# Machine-learning estimates for possibly hypothetical materials

monoclinic iron dinitrate (space group C2/c) was studied in ML-r2SCAN+U and HSE06, where its total (electronic + ionic) dielectric constant equals 5.48.
triclinic manganous sulfate (space group P1) was studied in ML-r2SCAN+U and HSE06, where its total (electronic + ionic) dielectric constant equals 7.5.
tetragonal Sr3Cu2Fe2O5Se2 (space group I4/mmm) was studied in ML-r2SCAN and PBEsol+U, where its total (electronic + ionic) dielectric constant equals 24.6.
Within ML-r2SCANh, monoclinic Y2MgO4 (space group C2/m) is found to have a total (electronic + ionic) dielectric constant of 16.3.